Surrogate-model predictions

When Y solute in Co at 700 K is calculated with ML-DFT (r2SCAN), the free energy of segregation to grain boundaries is -1.50 eV.
We ran ML-DFT (r2SCAN) on Na in Ag at 700 K and found that its free energy of segregation to grain boundaries is -0.24 eV.
We ran ML-DFT (r2SCAN) on Cl solute in W at 850 K and found that its free energy of segregation to grain boundaries is -2.77 eV.
When Sn solute in Ti at 850 K is calculated with ML-DFT (r2SCAN), the free energy of segregation to grain boundaries is -0.23 eV.
We ran ML-DFT (r2SCAN) on Pd solute in Ru at 400 K and found that its free energy of segregation to grain boundaries is -0.39 eV.
When Al solute in W at 600 K is calculated with ML-DFT (r2SCAN), the free energy of segregation to grain boundaries is -0.56 eV.
We ran ML-DFT (r2SCAN) on Cd solute in Ti at 500 K and found that its free energy of segregation to grain boundaries is -0.26 eV.
We ran ML-DFT (r2SCAN) on Te solute in Pd at 750 K and found that its free energy of segregation to grain boundaries is -0.51 eV.
We ran ML-DFT (r2SCAN) on Pb solute in Ag at 400 K and found that its free energy of segregation to grain boundaries is -0.34 eV.
We ran ML-DFT (r2SCAN) on Tc solute in Al at 650 K and found that its free energy of segregation to grain boundaries is -0.27 eV.
When Sn solute in Au at 550 K is calculated with ML-DFT (r2SCAN), the free energy of segregation to grain boundaries is -0.34 eV.
When N in Al at 650 K is calculated with ML-DFT (r2SCAN), the free energy of segregation to grain boundaries is -0.34 eV.
We ran ML-DFT (r2SCAN) on P solute in Cu at 550 K and found that its free energy of segregation to grain boundaries is -0.87 eV.
When Y solute in Mo at 450 K is calculated with ML-DFT (r2SCAN), the free energy of segregation to grain boundaries is -1.46 eV.
We ran ML-DFT (r2SCAN) on Ru solute in Au at 700 K and found that its free energy of segregation to grain boundaries is -0.10 eV.
We ran ML-DFT (r2SCAN) on Zr solute in Ta at 800 K and found that its free energy of segregation to grain boundaries is -0.52 eV.